Learned estimates of DFT results for possibly hypothetical materials:

When the (31-1) Nb6Ni2Bi3AsO12 surface (Cm) is calculated with ML-BEEF-vdW, on RPBE's structures, the BEEF-vdW hydrogen adsorption energy E_ads is -0.40 eV.